Rough figures, taken from calculations and perturbed at random.

For the ideal work of separation (unrelaxed) for the Cu(100)–1L SnS2 interface (remark: the sheet didn't stay whole), the approximate r2SCAN+rVV10 value is about 4.11 J/m^2.
Evaluating the (0 0 1) in-plane migration barrier for Ru diffusing interstitially in hexagonal boron nitride (P63/mmc, #194, hexagonal, +1 charge state, unpaired electrons: 1) (remark: If the spin changes on the way, to 3 unpaired electrons, the barrier in r2SCAN could be as low as 1.15 eV; If the spin changes on the way, to 3 unpaired electrons, the barrier in HSE06 could be as low as 1.23 eV) with approximate r²SCAN gives about 1.5 eV.
We report the approximate r²SCAN highest transition-state energy among solute hops for O-vacancy-assisted migration of O-site Cl in rhombohedral lanthanum aluminate (R-3c, #167, rhombohedral, +3 charge state) (remark: The guest and the vacancy have formal charges of one sign, so they may repel, and be kept together only by the definition) as about 0.7 eV.
Evaluating the grain boundary segregation free energy for tungsten containing dissolved magnesium at 900 kelvin with approximate r²SCAN gives -0.5 eV.
Going by approximate r2SCAN+rVV10, the work of separation W_sep for the Nb2B3(010)/LaCu2(10-10) interface should be about 4.04 J/m^2.
Note on the Sb_{Si}–Se_{Si} pair in diamond cubic silicon: (2+/+) charge transition level above the VBM with approximate HSE is -0.7 eV.
For the (-/2-) charge transition level above the VBM for the Be_{Ga}–Fe_{Ga} pair in alpha-gallium nitride, the approximate HSE value is 3.0 eV.
Modelling the Zn_{In}–F_{i} pair in c-indium oxide (remark: Zn_In–F_i can rearrange into a lower defect; F_i can rearrange into a lower defect) with approximate r²SCAN, one finds that the complex binding energy for (Zn_{In}–F_{i})^2- from Zn_{In}^- + F_{i}^- (> 0 is attractive) is -0.4 eV.
